README: all listed values are machine-learned estimates of what the stated method would give and should not be cited as calculations or measurements. Some random noise has been added.

With exchange and correlation described by ML-estimated r2SCAN, the segregation energy (dopant energy at the best interface site minus that inside the semiconductor) for substitutional C on the Si site at the interface that Si(110) forms with ErBi (remark: an idealized interface) is -1.1 eV.
According to ML-estimated r2SCAN, the segregation energy (energy change on moving the dopant from inside the semiconductor to its most stable interface site) for one As atom in place of a host Si atom at the Si(111) face beneath a layer of Cr3Ga (remark: an idealized interface) equals -0.6 eV.
Evaluating the dopant segregation energy (best interface site relative to the semiconductor interior, negative if the interface is preferred) for the HfN (rock salt)/Si(001) interface with the Zn-on-Si substitution (remark: an idealized interface) with ML-estimated r2SCAN gives -1.2 eV.
According to ML-estimated r2SCAN, the minimum segregation energy (interface minus semiconductor interior, at the most favourable site) for the Mo_i defect at the boundary between Si(111) and a film of Gd5Si3 (remark: an idealized interface) equals -1.78 eV.
System: Be at a site normally held by Si where Ta meets SiGe(110) (remark: an idealized interface); functional: ML-estimated r2SCAN; segregation energy per atom (most stable interface position minus a position inside the semiconductor): -1.54 eV.
Result for In on the Ge sublattice at the Ge(001) face beneath a layer of Ir2Si (remark: an idealized interface), ML-estimated r2SCAN level, dopant segregation energy (positive if the dopant prefers the semiconductor interior to every interface site): -0.6 eV.
Density functional theory with ML-estimated r2SCAN puts the dopant segregation energy for substitutional Se located at the Ge(110)/Sb boundary (remark: an idealized interface) at about -1.72 eV.
Our ML-estimated r2SCAN estimate of the interface segregation energy for one Zn atom in an interstitial position at the interface between YRh5 (relaxed from COD 1523668) and Si(110) (remark: an idealized interface) is -3.17 eV.
We consider an interstitial Au atom at the interface of NbAu2 on Si(001) (remark: an idealized interface), for which the ML-estimated r2SCAN segregation energy (dopant energy at the best interface site minus that inside the semiconductor) is -2.0 eV.
For H at an interstitial site at the interface that Si(001) forms with Ta (bcc) (remark: an idealized interface), the ML-estimated r2SCAN interface segregation energy (referenced to the dopant inside the semiconductor, negative if the best interface site attracts it) is -2.2 eV.
In the case of Al on the Si sublattice sitting between the Li (bcc) film and the SiGe(110) surface (remark: an idealized interface), the best-site segregation energy (interface minus semiconductor interior) from ML-estimated r2SCAN is -0.95 eV.
Going by ML-estimated r2SCAN, the bulk-to-interface transfer energy (dopant energy at the best interface site minus that in the semiconductor) for Yb3Ge5 on Si(111) with an interstitial Pd atom at the interface (remark: an idealized interface) should be -0.5 eV.
If ML-estimated r2SCAN is used for interstitial Ni where amorphous Zr0.7La0.3O1.85 meets Si(001) (remark: an idealized interface; a learned potential made the glass), the resulting bulk-to-interface segregation energy is -0.1 eV.
ML-estimated r2SCAN segregation energy (best interface site versus semiconductor bulk, negative values favour pile-up) for an interstitial F atom at the buried interface of Ti2Cu3-covered Si(110) (remark: an idealized interface): -1.1 eV.
The segregation energy (minimum dopant energy over interface sites minus its energy within the semiconductor) for Te at a site normally held by Ge at the interface between Ti and Ge(110) (remark: an idealized interface), according to ML-estimated r2SCAN, is about -2.2 eV.
With exchange and correlation described by ML-estimated r2SCAN, the segregation energy per atom (most stable interface position minus a position inside the semiconductor) for a single S interstitial at the Si(110) face beneath a layer of Pb (remark: an idealized interface) is -3.2 eV.
Question: For the PdSn3/Si(001) heterointerface hosting substitutional Al on the Si site (remark: an idealized interface), what is the best-site segregation energy in ML-estimated r2SCAN? Answer: about -0.7 eV.
Result for interstitial Ni at the junction of Mo8P5 (relaxed from COD 1527600) and Ge(001) (remark: an idealized interface), ML-estimated r2SCAN level, bulk-to-interface transfer energy (dopant energy at the best interface site minus that in the semiconductor): -1.9 eV.
